ML estimates for real and hypothetical materials (not calculations).

an ML model of the study of adsorption in HSE06+D4 (starting from r2SCAN+rVV10's structures) predicts that the (0 1 0) surface plane of orthorhombic Mg2CdSO2 in Cmc2_1 has a ΔE_ads(CO) at the HSE06-D4 level of -0.59 eV.
ML-RPBE gives the (0001) surface plane of hexagonal Ta4C2As in P6_3/mmc an E_ad of C using RPBE of 1.52 eV.
an ML model of the study of adsorption in HSE06+D4 (starting from r2SCAN's structures) gives the (1 1 1) surface plane of cubic Mg3Sc4Mo9N4 in Pm-3m a ΔE_ads(OH) at the HSE06-D4 level of -2.29 eV.
ML-r2SCAN predicts that the (10-11) surface plane of trigonal CSb3 in P321 has a r²SCAN ΔE_ads(H) of -0.08 eV.
ML-RPBE predicts that the (101) surface of ScV3O9 in C2/c has a DFT-RPBE CO adsorption energy of -0.29 eV.
ML-r2SCAN gives the (1 1 1) surface plane of cubic IrPt in Pm-3m a r²SCAN ΔE_ads(F) of 0.24 eV.
ML-RPBE gives the (1 3 1) surface plane of monoclinic Ba3CuSb2O9 in C2/m a DFT-RPBE CO adsorption energy of -0.60 eV.
ML-r2SCAN predicts that the (1 1 2) surface plane of tetragonal Mg2CuPd5 in P4/mmm has a r²SCAN ΔE_ads(F) of -0.85 eV.
an ML model of the study of adsorption in HSE06+D4 (starting from r2SCAN's structures) predicts that the (11-20) surface plane of rhombohedral Ti2Fe2Cu in R3m has a ΔE_ads(H2O) at the HSE06-D4 level of -1.02 eV.
ML-RPBE predicts that the (1 0 0) surface plane of cubic SeNi3 in Pm-3m has an E_ad of N using RPBE of 0.26 eV.
ML-RPBE predicts that the (1 0 5) surface plane of tetragonal Mn8Ge in I4/mmm has an E_ad of H using RPBE of -0.57 eV.
ML-r2SCAN predicts that the (1 1 0) surface plane of orthorhombic Mg6PtIn3 in Pnnm has an OH adsorption energy (r2SCAN) of -1.88 eV.
ML-r2SCAN predicts that the (0001) surface plane of rhombohedral Pd2AuBi4 in R-3m has a CO adsorption energy (r2SCAN) of -0.33 eV.
an ML model of the study of adsorption in HSE06 (starting from r2SCAN's structures) gives the (0 1 0) surface plane of monoclinic Zn7HfTaO4N5 in Cc a HSE06 ΔE_ads(C) of 3.94 eV.
ML-RPBE predicts that the (10-14) surface plane of rhombohedral Y3AsS2 in R-3m has an E_ad of C using RPBE of 3.70 eV.
ML-RPBE predicts that the (01-12) surface plane of rhombohedral Ho2Mg2Ni2Sn in R-3 has an E_ad of S using RPBE of -2.72 eV.
an ML model of the study of adsorption in HSE06 (starting from r2SCAN's structures) gives the (0001) surface of Ti28Au12Si2C21 in P-3 a HSE06 ΔE_ads(S) of -0.72 eV.
an ML model of the study of adsorption in HSE06 (starting from r2SCAN's structures) gives the (11-20) surface of Ag3In2SbSe6 in P-3m1 a HSE06 ΔE_ads(H) of 0.13 eV.
ML-RPBE predicts that the (0 1 0) surface plane of monoclinic Sc5Pd5Cu2Ga8 in P2/c has an E_ad of N using RPBE of -1.03 eV.
ML-RPBE gives the (1 1 6) surface plane of tetragonal Sn2In7AlP3 in I-4m2 an E_ad of S using RPBE of -0.70 eV.
ML-RPBE gives the (2 2 1) surface plane of orthorhombic ScAu6Ga in Cmmm a DFT-RPBE OH adsorption energy of -0.69 eV.
ML-r2SCAN gives the (1 1 1) surface plane of orthorhombic Ba3Zn8Ga3 in Cccm a r²SCAN ΔE_ads(H) of -0.34 eV.
an ML model of the study of adsorption in HSE06 (starting from r2SCAN's structures) predicts that the (2 0 1) surface plane of orthorhombic ZrCoPd4 in Pbam has an energy of adsorption of HCOO from the Heyd–Scuseria–Ernzerhof (HSE06) functional of -2.39 eV.
ML-RPBE predicts that the (0 1 1) surface plane of orthorhombic La2Ni2Al in Immm has an E_ad of C using RPBE of 1.83 eV.
ML-RPBE gives the (10-17) surface plane of rhombohedral HgNi7C32O32 in R3 a DFT-RPBE CH3 adsorption energy of 0.65 eV.
ML-RPBE gives the (4 1 1) surface plane of cubic LiCo4Ge3 in Im-3m a DFT-RPBE CH3 adsorption energy of 0.57 eV.
ML-RPBE predicts that the (0 0 1) surface plane of monoclinic Ca6As2N in P2_1/c has a DFT-RPBE CO adsorption energy of -1.15 eV.
ML-RPBE predicts that the (0 1 1) surface plane of orthorhombic Ga3AuCd in F222 has a DFT-RPBE CH3 adsorption energy of 0.83 eV.
ML-r2SCAN gives the (10-11) surface plane of hexagonal SrPa2Ni15P3 in P6_3/mmc a r²SCAN ΔE_ads(F) of -2.04 eV.
an ML model of the study of adsorption in HSE06 (starting from r2SCAN's structures) predicts that the (1 1 0) surface plane of tetragonal Hf5Ru4Cu in P4/mmm has a HSE06 ΔE_ads(H) of -1.17 eV.
an ML model of the study of adsorption in HSE06+D4 (starting from r2SCAN's structures) gives the (010) surface of NbV in Cmmm a ΔE_ads(CO) at the HSE06-D4 level of -3.14 eV.
ML-RPBE gives the (1 1 2) surface plane of tetragonal PrPd2Te2 in P4/nmm an E_ad of H using RPBE of 0.09 eV.